Properties predicted by machine learning for materials that may not exist:

Compound, Symmetry, Functional, Remark, Result
ZnAl2SnN4, I-42m, ML-r²SCAN, -, static dielectric constant 9.5
amorphous Nb63Si32Bi5 oxide, -, ML-r2SCAN+rVV10, a learned potential made the glass, Young's modulus 60 GPa